A machine-learned model estimated all of the following values to approximate the stated functional; they are not calculations or measurements. Some random noise has been added.

The ML-predicted HSE06 number for the binding energy E_b for neutral pair from neutral constituents (isolated defects minus complex) of an Al–Mn defect pair (Al_{i}–Mn_{Si}) in diamond cubic elemental silicon (No. 227) is 2.5 eV.
For the overall cluster binding energy (all species neutral, positive when more stable than the fully separated parts) for a single Bi2SiV defect in diamond-cubic germanium, the ML-predicted HSE06 value is 3.2 eV.
The short answer is that the ML-predicted HSE06 binding energy of the added interstitial for one Ni atom in an interstitial position trapped by a monovacancy with four Se substituted in its first shell in silicon (remark: all defects neutral) is 0.65 eV.
The ML-predicted HSE06 value of the attachment energy (one extra neutral interstitial joining a neutral cluster, positive if bound) for Si-I containing an interstitial N atom attached to a cluster of three Te substituted next to a vacancy is about 1.65 eV.
The neutral-interstitial binding energy obtained with ML-predicted HSE06 for Si containing the Zn interstitial attached to the AsV complex is about 4.87 eV.
If you need the binding energy (positive if they attract) (between neutral defects) for the complex formed by Y replacing Si and Mn replacing Si in zinc-blende SiGe (long-range-ordered alloy), ML-predicted HSE06 gives 1.0 eV.
Going by ML-predicted HSE06, the binding energy of the complex (neutral pair from neutral constituents, positive if bound) for In on Si's site next to La on Si's site in zinc-blende SiGe (F-43m, an ordered alloy) should be 0.7 eV.
At the ML-predicted HSE06 level, the binding energy (positive if they attract) (between neutral defects) for a Na interstitial neighboring substitutional Si (Na$_{\mathrm{i}}$–Si$_{\mathrm{Ge}}$) in α-germanium is 0.1 eV.
Using ML-predicted HSE06, we find that the pair binding energy (neutral pair from neutral constituents, > 0 is attractive) for a substitutional In atom adjacent to H in an interstitial position in diamond-cubic Ge (No. 227) is 1.2 eV.
The ML-predicted HSE06 result for the trapping energy (energy released when the neutral cluster binds one more neutral interstitial) of the defect in Si made by adding an interstitial Pt atom to the As4V cluster is about 2.38 eV.
The ML-predicted HSE06 prediction for the interstitial trapping energy (energy before capture minus energy after, neutral charge states throughout) of a single Zr interstitial bound to the SbV complex in diamond cubic Si is 2.9 eV.
Turning to one F atom in an interstitial position held at a single Be3V defect in diamond cubic silicon (remark: all defects neutral), the ML-predicted HSE06 interstitial trapping energy amounts to 3.7 eV.
According to ML-predicted HSE06, the association energy (positive if bound) for neutral defects for the Nb-Ga pair (Nb(i)–Ga(Si)) in zinc-blende SiGe (an ordered alloy) equals about 1.4 eV.
Modelling the Be_{Ge}–Li_{Ge} complex in zincblende SiGe (ordered alloy structure) with ML-predicted HSE06, one finds that the pair binding energy for neutral pair from neutral constituents (isolated defects minus complex) is 1.2 eV.
The neutral-interstitial binding energy that ML-predicted HSE06 assigns to the Cr_i defect trapped by the Ge3V complex in diamond cubic Si (No. 227) is 2.8 eV.
